Estimated by a model fitted to DFT

a tetragonal Ti$_{3}$Ge(101)/hexagonal MoP(0001) stack was studied in estimated r2SCAN+rVV10, where its interface separation energy equals 4.35 J m-2.
Within estimated r2SCAN+rVV10, a hexagonal Be(0001)/rhombohedral LiRhO$_{2}$(0001) stack (remark: this method failed a lab check: work of separation) is found to have an interface separation energy of 0.78 J m-2.
a TaN(10$\bar{1}$0) (P$\bar{6}$2m)/hexagonal perovskite Ba$_{5}$Ta$_{4}$O$_{15}$(0001) stack was studied in estimated r2SCAN+rVV10 (remark: this method failed a lab check: work of separation), where its interface separation energy equals 2.53 J m-2.
an orthorhombic Ag$_{3}$Sn(100)/orthorhombic Mo$_{2}$C(101) stack was studied in estimated r2SCAN+rVV10, where its interface separation energy equals 2.6 J m-2.
an orthorhombic YSi(001)/cubic NaCl(110) stack was studied in estimated r2SCAN+rVV10 (remark: this method failed a lab check: work of separation), where its interface separation energy equals 0.66 J m-2.
Within estimated r2SCAN+rVV10, the YAlO$_{3}$(010)–TiN(001) interface (remark: this method failed a lab check: a work of adhesion's change between two substrates) is found to have a work of interfacial separation per unit area of 2.02 J m-2.
Within estimated r2SCAN+rVV10, an orthorhombic SrHfO$_{3}$(001)/monoclinic XeF$_{4}$(10$\bar{2}$) stack is found to have an interface separation energy of 2.62 J m-2.
Within estimated r2SCAN+rVV10, a hexagonal Ru(10$\bar{1}$0)/tetragonal TaAs(101) stack is found to have an interface separation energy of 4.31 J m-2.
Within estimated r2SCAN+rVV10, a tetragonal Mo$_{3}$B$_{2}$(110)/rutile-type RuO$_{2}$(100) stack is found to have an interface separation energy of 4.39 J m-2.
Within estimated r2SCAN+rVV10, a tetragonal AgLaOS(001)/orthorhombic Sr$_{3}$P$_{4}$(110) stack is found to have an interface separation energy of 1.4 J m-2.
a cubic Ir(111)/matlockite-type BaHCl(001) stack was studied in estimated r2SCAN+rVV10 (remark: this method failed a lab check: work of separation), where its interface separation energy equals 0.73 J m-2.
Within estimated r2SCAN+rVV10, Fm-3m Co(111) on C2/m MgV2O6(001) (remark: this method failed a lab check: work of separation) is found to have an interface separation energy of 1.38 J m-2.
a tetragonal Hf$_{3}$Te$_{2}$(001)/cubic BN(100) stack was studied in estimated r2SCAN+rVV10 (remark: this method failed a lab check: work of separation), where its interface separation energy equals 0.8 J m-2.
Within estimated r2SCAN+rVV10, a hexagonal TiB$_{2}$(10$\bar{1}$1)/orthorhombic LaYO$_{3}$(100) stack (remark: this method failed a lab check: work of separation) is found to have an interface separation energy of 1.81 J m-2.
Within estimated r2SCAN+rVV10, P6422 TaSi2(0001) on P6/mmm MgB2(10-11) is found to have an interface separation energy of 2.92 J m-2.
Within estimated r2SCAN+rVV10, a cubic Cu$_{3}$Au(100)/C15 PrPt$_{2}$(100) stack is found to have an interface separation energy of 3.25 J m-2.
the ZnWO$_{4}$(010)–Zr(0001) interface was studied in estimated r2SCAN+rVV10 (remark: this method failed a lab check: a work of adhesion's change between two substrates), where its work of interfacial separation per unit area equals 2.98 J m-2.
Within estimated r2SCAN+rVV10, the Hf-terminated HfB$_{2}$(0001)–Ni(001) interface (remark: this method has passed no lab check, and failed one on pairs that react) is found to have a work of interfacial separation per unit area of 5.41 J m-2.
Within estimated r2SCAN+rVV10, P63/mmc Hf(0001) on R-3 CaSnO3(10-14) (remark: this method failed a lab check: work of separation) is found to have an interface separation energy of 3.79 J m-2.
a hexagonal close-packed Lu(10$\bar{1}$0)/tetragonal Sn(101) stack was studied in estimated r2SCAN+rVV10, where its interface separation energy equals 2.71 J m-2.
a cubic MgPd(110)/orthorhombic CrB(111) stack was studied in estimated r2SCAN+rVV10, where its interface separation energy equals 2.76 J m-2.
Pm-3m Ba3SnO(110) on P4/mbm Nb3B2(110) was studied in estimated r2SCAN+rVV10, where its interface separation energy equals 1.47 J m-2.
a delafossite PtCoO$_{2}$(0001)/tetragonal Na$_{2}$HgO$_{2}$(001) stack was studied in estimated r2SCAN+rVV10 (remark: this method failed a lab check: work of separation), where its interface separation energy equals 1.18 J m-2.
an orthorhombic LaScO$_{3}$(100)/cubic CuBr(110) stack was studied in estimated r2SCAN+rVV10, where its interface separation energy equals 0.92 J m-2.
Within estimated r2SCAN+rVV10, Fd-3m LaMg2(111) on I4/mmm WSi2(110) is found to have an interface separation energy of 2.79 J m-2.
Within estimated r2SCAN+rVV10, a face-centered cubic Pt(100)/orthorhombic PdSe$_{2}$(001) stack (remark: this method failed a lab check: work of separation) is found to have an interface separation energy of 1.83 J m-2.
the LaInO$_{3}$(010)–W(110) interface was studied in estimated r2SCAN+rVV10 (remark: this method failed a lab check: a work of adhesion's change between two substrates), where its work of interfacial separation per unit area equals 2.87 J m-2.
Within estimated r2SCAN+rVV10, an orthorhombic perovskite BaTiO$_{3}$(100)/cubic SrTiO$_{3}$(110) stack is found to have an interface separation energy of 1.45 J m-2.
Fd-3m LaRh2(100) on P4/mbm Nb3Si2(100) was studied in estimated r2SCAN+rVV10, where its interface separation energy equals 4.16 J m-2.
Within estimated r2SCAN+rVV10, I4/mmm TiGa3(112) on Pnma SrCaSi(001) (remark: this method failed a lab check: work of separation) is found to have an interface separation energy of 1.54 J m-2.
Within estimated r2SCAN+rVV10, an orthorhombic AuSn$_{4}$(010)/tetragonal InGaSb$_{2}$(001) [zincblende (100)] stack (remark: this method failed a lab check: work of separation) is found to have an interface separation energy of 1.08 J m-2.
a CrSi2-type NbGe$_{2}$(0001)/cubic Laves phase YNi$_{2}$(111) stack was studied in estimated r2SCAN+rVV10, where its interface separation energy equals 3.36 J m-2.